Machine-learning estimates, not calculations

formula	space group	system	method	result
wurtzite BeO	-	Li on Be's site next to a vacancy of O	ML-predicted HSE06	fixed-charge binding energy (q = -1) 0.56 eV
bixbyite In2O3	-	complex of a single H interstitial and Fe on the In sublattice at nearest-neighbour separation	surrogate HSE06	complex binding energy, Fe_In(+1) + H_i(+1) → Fe_In–H_i(+2) -0.18 eV
wurtzite ZnO	-	complex of Ba in place of one Zn atom and Cd on the Zn site	ML-HSE06	fixed-charge binding energy for Ba_Zn(0) + Cd_Zn(0) → Ba_Zn–Cd_Zn(0) 0 eV
c-silicon	-	substitutional Zn complexed with substitutional vanadium	ML-estimated hybrid DFT (HSE06)	association energy (positive = bound) for n-type limit, EF = Ec 0.95 eV
α-Al2O3	R-3c	O on Al's site next to a vacancy of O	surrogate HSE06	pair binding energy (O_Al(-1) + v_O(0) → O_Al–v_O(-1)) 2.9 eV
4H-SiC	-	Mo on C's site next to S on C's site	surrogate HSE06	reaction energy gain for Mo_C(0) + S_C(+1) → Mo_C–S_C(+1) 0.56 eV
monoclinic HfO2	-	indium on the hafnium site paired with an O_i interstitial	surrogate HSE06	fixed-charge binding energy for In_Hf(-1) + O_i(0) → In_Hf–O_i(-1) 0.18 eV
rutile TiO2	-	complex of Ga at a Ti site and interstitial C	ML-predicted HSE06	complex binding energy for total charge 0 0.4 eV
cubic Sc2O3	Ia-3	1NN complex of one Nb atom in place of a host Sc atom with Ta occupying one Sc site	ML-estimated HSE06	pair binding energy (Nb_Sc(0) + Ta_Sc(+1) → Nb_Sc–Ta_Sc(+1)) 0.42 eV
rutile SnO2	P42/mnm	Hf substituting for Sn paired with a Cu_i interstitial	estimated HSE06	equilibrium binding energy at the conduction band's bottom 0.29 eV
wurtzite GaN	-	Y on Ga's site next to interstitial N	surrogate HSE06	binding energy (positive if they attract) (Y_Ga(0) + N_i(+1) → Y_Ga–N_i(+1)) 0.03 eV
wurtzite AlN	-	complex of Mn at an Al site and Na substituting for Al	ML-estimated HSE06	binding energy (positive if they attract) (Mn_Al(+1) + Na_Al(0) → Mn_Al–Na_Al(+1)) 1.1 eV